Surrogate-model predictions

[estimated DFT-HSE06] wurtzite ZnO (P63mc), Al on Zn's site next to interstitial Na: binding energy of the complex (> 0 is attractive) for Al_Zn^+1 + Na_i^+1 → (Al_Zn-Na_i)^+2 = -0.55 eV
[estimated DFT-HSE06] m-hafnium oxide, Cu_i-Fe_i: binding energy of the complex (> 0 is attractive) for Fermi level at the conduction band minimum = 0.4 eV
[surrogate DFT-HSE06] α-alumina (No. 167), Ga_Al-Li_Al: binding energy of the complex (> 0 is attractive) for Ga_Al^0 + Li_Al^-1 → (Ga_Al-Li_Al)^-1 = 0.08 eV
[ML-estimated DFT-HSE06] wurtzite GaN (P63mc), Sb on Ga's site next to Y on Ga's site: binding energy of the complex (> 0 is attractive) for Sb_Ga^+2 + Y_Ga^0 → (Sb_Ga-Y_Ga)^+2 = 0.02 eV
[ML-predicted DFT-HSE06] CuAu-I ordered InGaAs2 (No. 115), Ba_Ga-Ga_i, an ordered alloy: binding energy of the complex (> 0 is attractive) for Ba_Ga^-1 + Ga_i^+1 → (Ba_Ga-Ga_i)^0 = 0.67 eV
[estimated DFT-HSE06] bixbyite In2O3 (Ia-3), B on In's site next to interstitial K: binding energy of the complex (> 0 is attractive) for neutral defects = 0.54 eV
[ML-estimated DFT-HSE06] BN (F-43m), As on B's site next to Na on B's site: binding energy of the complex (> 0 is attractive) for As_B^+2 + Na_B^0 → (As_B-Na_B)^+2 = 0.92 eV
[ML-DFT-HSE06] sinoite (disilicon dinitride oxide), B_Si-W_Si: binding energy of the complex (> 0 is attractive) for B_Si^-1 + W_Si^0 → (B_Si-W_Si)^-1 = 0.32 eV
[ML-DFT-HSE06] 3C-SiC (F-43m), S on C's site next to Ti on C's site: binding energy of the complex (> 0 is attractive) for S_C^+2 + Ti_C^0 → (S_C-Ti_C)^+2 = 0.14 eV
[surrogate DFT-HSE06] 2H-WSe2 (P63/mmc), Ge on W's site next to K on W's site: binding energy of the complex (> 0 is attractive) for Ge_W^-1 + K_W^0 → (Ge_W-K_W)^-1 = 1.09 eV
[estimated DFT-HSE06] InGaZnO4 (P2/m), Na on Ga's site next to interstitial Ga, an ordered alloy: binding energy of the complex (> 0 is attractive) for Na_Ga^-1 + Ga_i^+3 → (Na_Ga-Ga_i)^+2 = 2.63 eV
[surrogate DFT-HSE06] Ge (germanium), Sn_Ge-Zn_Ge: binding energy of the complex (> 0 is attractive) for Sn_Ge^0 + Zn_Ge^-2 → (Sn_Ge-Zn_Ge)^-2 = -0.08 eV
[estimated DFT-HSE06] HfZrO4 (HZO) (No. 7), Ge_Zr-Na_i, an ordered alloy: binding energy of the complex (> 0 is attractive) for Fermi level at the host's own trapped hole's level = 0.13 eV
[surrogate DFT-HSE06] cubic boron arsenide (No. 216), Ge_B-Si_As: binding energy of the complex (> 0 is attractive) for Fermi level in the middle of the gap = 0.67 eV
[ML-predicted DFT-HSE06] cubic Y2O3 (Ia-3), Cu on Y's site next to interstitial N: binding energy of the complex (> 0 is attractive) for Cu_Y^-1 + N_i^+1 → (Cu_Y-N_i)^0 = 2.16 eV
[ML-estimated DFT-HSE06] beta-gallium oxide, Ga_O-Co_i: binding energy of the complex (> 0 is attractive) for Fermi level in the middle of the gap = -0.94 eV